A fitted model's guesses for materials that may not exist.

Calculations on Cd vacancy in LaCdSe2 (space group P21/c) (in the growth that favours it most) with ML-r²SCAN with HSE06 band edges (remark: further charges may be stable) yield a formation energy with Fermi level in mid gap of 0.26 eV.

Calculations on interstitial P in MgSiP2 (space group Pna21) (in the growth that favours it most) with ML-r²SCAN+rVV10 with HSE06 band edges (remark: further charges may be stable) yield a formation energy with Fermi level in mid gap of 2.26 eV.

With ML-r²SCAN with HSE06 band edges, we obtain for Be on B's site in Bi3(TeO6)(BO3) (space group P63) (in the growth that favours it most) (remark: further charges may be stable) a formation energy with Fermi level in mid gap of 0.36 eV.

With ML-r²SCAN with HSE06 band edges, we obtain for Ti on the vanadium site (Ti_V) in RaV2TeO8 (space group P21/c) (at the chemical potential limit most favorable to the defect) (remark: further charges may be stable) a formation energy with Fermi level in mid gap of 1.10 eV.